# Predictions of a model fitted to DFT for real and hypothetical materials (not first-principles results)

Calculations on the cubic RbBr(100)/trigonal SrZn₂P₂(0001) interface with ML-r2SCAN+rVV10 with HSE06 band edges yield a valence band offset (RbBr relative to SrZn₂P₂) of -2.77 eV.

With ML-r2SCAN+rVV10 with HSE06 band edges, we obtain for Fm-3m PbS(100) on R-3m MgB9N(0001) a valence band offset (PbS relative to MgB₉N) of 0.50 eV.

With ML-r2SCAN+rVV10 with HSE06 band edges, we obtain for the cubic SrO(100)/hexagonal MoTe₂(0001) interface a valence band offset (SrO relative to MoTe₂) of -0.24 eV.

Calculations on the orthorhombic YAlO₃(100)/β-TeO₃(01-12) interface with ML-r2SCAN+rVV10 with HSE06 band edges yield a valence band offset (YAlO₃ relative to TeO₃) of 0.86 eV.

Calculations on the cubic ZnSe₂(100)/cubic MgSe(100) interface with ML-r2SCAN+rVV10 with HSE06 band edges yield a valence band offset (ZnSe₂ relative to MgSe) of 0.18 eV.

With ML-r2SCAN+rVV10 with HSE06 band edges, we obtain for the trigonal Li₂ZrF₆(10-11)/TiO₂(110) [P4₂/mnm] interface a valence band offset (Li₂ZrF₆ relative to TiO₂) of -3.37 eV.

With ML-r2SCAN+rVV10 with HSE06 band edges, we obtain for the scheelite-type CaWO₄(001)/tetragonal Ca₄Sb₂O(001) interface a valence band offset (CaWO₄ relative to Ca₄Sb₂O) of -4.80 eV.

Calculations on the tetragonal GeO₂(100)/tetragonal ZnGeAs₂(110) interface with ML-r2SCAN+rVV10 with HSE06 band edges yield a valence band offset (GeO₂ relative to ZnGeAs₂) of -3.37 eV.